Estimates for ideal, clean interfaces

[surrogate r2SCAN+rVV10] SmRh(110)/V2B3(010) stack: W_sep = 3.7 J m-2
[surrogate r2SCAN+rVV10] CoAl(110)/spinel-type MgAl2O4(001) (remark: this method failed a lab check: a work of adhesion's change between two substrates): W_sep = 0.7 J m-2
[surrogate r2SCAN+rVV10] IrGe(001)/WSe2(0001) stack (remark: this method failed a lab check: work of separation): W_sep = 0.5 J m-2
[surrogate r2SCAN+rVV10] P63/mmc Tm(0001) on Cmcm YSi(010): W_sep = 2 J m-2
[surrogate r2SCAN+rVV10] P63/mmc Ti3AlC2(0001) on P6/mmm YB2(10-11): W_sep = 3.1 J m-2
[surrogate r2SCAN+rVV10] Cmcm Pd3Te2(010) on P-6m2 MoP(10-11): W_sep = 2.4 J m-2
[surrogate r2SCAN+rVV10] GaS(0001)/Cs2HgO2(110) stack: W_sep = 0.3 J m-2
[surrogate r2SCAN+rVV10] Ta(110)/calcium hexaboride-type LaB6(111) (remark: this method has passed no lab check, and failed one on pairs that react): W_sep = 3.8 J m-2
[surrogate r2SCAN+rVV10] Zr(10-10)/Pd4S(001) stack: W_sep = 5 J m-2
[surrogate r2SCAN+rVV10] BaMoO3(100)/Au(100) stack: W_sep = 1.6 J m-2
[surrogate r2SCAN+rVV10] NbAs(001)/AlInAs2(112) [zincblende (110)] stack (remark: this method failed a lab check: work of separation): W_sep = 2.5 J m-2
[surrogate r2SCAN+rVV10] CaZrO3(100)/NdRhO3(100) stack: W_sep = 3.2 J m-2
[surrogate r2SCAN+rVV10] cubic TaN(100)/NaLuS2(10-14) stack (remark: this method failed a lab check: work of separation): W_sep = 0.9 J m-2
[surrogate r2SCAN+rVV10] MoO3(100)/WS2(0001) stack: W_sep = 0.2 J m-2
[surrogate r2SCAN+rVV10] CuAu(101)/rock salt-type LiF(110) (remark: this method failed a lab check: a work of adhesion's change between two substrates): W_sep = 0.5 J m-2
[surrogate r2SCAN+rVV10] Imma Ca3GeO(121) on Pm-3m PbTiO3(110): W_sep = 1.7 J m-2